Estimated by a model fitted to DFT

R-3m PdCoO2(0001) on Pm-3n Nb3Pt(111) was studied in surrogate r²SCAN+rVV10, where its separation work equals 5.18 J/m².